Predictions of a model fitted to DFT.

crystalline VWN2 on amorphous ZrO2 with 4.5 O/nm² between them by ML-r2SCAN (remark: a learned potential made the glass) => unrelaxed W_sep 3.95 J/m²
Co3Ag on amorphous Al2O3 with 7 O/nm² between them by ML-r2SCAN (remark: a learned potential made the glass) => unrelaxed W_sep 2.00 J/m²
Co3La/amorphous SiO2 interface by ML-r2SCAN (remark: a learned potential made the glass) => unrelaxed W_sep 1.85 J/m²
RuHf/amorphous ZrO2 interface by ML-r2SCAN (remark: a learned potential made the glass) => unrelaxed W_sep 3.73 J/m²
crystalline Sc/amorphous Al2O3 interface, with 4.5 interfacial O atoms per nm² by ML-r2SCAN (remark: a learned potential made the glass) => unrelaxed W_sep 3.57 J/m²
Sb3In/amorphous HfSiO4 interface by ML-r2SCAN (remark: a learned potential made the glass) => unrelaxed W_sep 0.31 J/m²
Lu3In/amorphous HfO2 interface by ML-r2SCAN (remark: a learned potential made the glass) => unrelaxed W_sep 3.72 J/m²
largely disordered NiPb/amorphous ZrO2 interface, with 4.5 interfacial O atoms per nm² by ML-r2SCAN (remark: a learned potential made the glass) => unrelaxed W_sep 1.73 J/m²
GaTa/amorphous Al2O3 interface by ML-r2SCAN (remark: a learned potential made the glass) => unrelaxed W_sep 0.91 J/m²
Lu3Ir/amorphous Al2O3 interface by ML-r2SCAN (remark: a learned potential made the glass) => unrelaxed W_sep 3.34 J/m²
crystalline NiPt/amorphous ZrO2 interface, with 4.5 interfacial O atoms per nm² by ML-r2SCAN (remark: a learned potential made the glass) => unrelaxed W_sep 2.06 J/m²
Ti3Au on amorphous Al2O3 with 4.5 O/nm² between them by ML-r2SCAN (remark: a learned potential made the glass) => unrelaxed W_sep 2.84 J/m²
crystalline Cr3V/amorphous ZrO2 interface by ML-r2SCAN (remark: a learned potential made the glass) => unrelaxed W_sep 3.63 J/m²
Co3Pt/amorphous ZrO2 interface by ML-r2SCAN (remark: a learned potential made the glass) => unrelaxed W_sep 1.84 J/m²
crystalline W3YC4/amorphous Al2O3 interface, with 2 interfacial O atoms per nm² by ML-r2SCAN (remark: a learned potential made the glass) => unrelaxed W_sep 2.64 J/m²
TlZn/amorphous ZrO2 interface by ML-r2SCAN (remark: a learned potential made the glass) => unrelaxed W_sep 0.43 J/m²
HfTl/amorphous HfO2 interface by ML-r2SCAN (remark: a learned potential made the glass) => unrelaxed W_sep 1.70 J/m²
crystalline Hf3VN4/amorphous SiO2 interface by ML-r2SCAN (remark: a learned potential made the glass) => unrelaxed W_sep 0.64 J/m²
Tc3Y on amorphous Al2O3 with 4.5 O/nm² between them by ML-r2SCAN (remark: a learned potential made the glass) => unrelaxed W_sep 3.01 J/m²
AuPd/amorphous SiO2 interface by ML-r2SCAN (remark: a learned potential made the glass) => unrelaxed W_sep 0.18 J/m²
crystalline AuCu/amorphous ZrO2 interface by ML-r2SCAN (remark: a learned potential made the glass) => unrelaxed W_sep 0.64 J/m²
largely disordered AgAl on amorphous HfO2 with 2 O/nm² between them by ML-r2SCAN (remark: a learned potential made the glass) => unrelaxed W_sep 2.98 J/m²
Zr3Sb on amorphous ZrO2 by ML-r2SCAN (remark: a learned potential made the glass) => unrelaxed W_sep 2.93 J/m²
crystalline ScZrN2/amorphous SiO2 interface by ML-r2SCAN (remark: a learned potential made the glass) => unrelaxed W_sep 1.31 J/m²
Co3Al/amorphous SiO2 interface by ML-r2SCAN (remark: a learned potential made the glass) => unrelaxed W_sep 0.89 J/m²
Lu3Hf on amorphous HfO2 by ML-r2SCAN (remark: a learned potential made the glass) => unrelaxed W_sep 4.14 J/m²
crystalline AgIr/amorphous ZrO2 interface by ML-r2SCAN (remark: a learned potential made the glass) => unrelaxed W_sep 1.10 J/m²
Mg3W/amorphous Al2O3 interface by ML-r2SCAN (remark: a learned potential made the glass) => unrelaxed W_sep 1.68 J/m²
crystalline TaTi/amorphous Al2O3 interface by ML-r2SCAN (remark: a learned potential made the glass) => unrelaxed W_sep 3.86 J/m²
ZrW/amorphous SiO2 interface by ML-r2SCAN (remark: a learned potential made the glass) => unrelaxed W_sep 2.78 J/m²
Sn3Ti/amorphous SiO2 interface by ML-r2SCAN (remark: a learned potential made the glass) => unrelaxed W_sep 0.09 J/m²
RuW/amorphous Al2O3 interface by ML-r2SCAN (remark: a learned potential made the glass) => unrelaxed W_sep 2.03 J/m²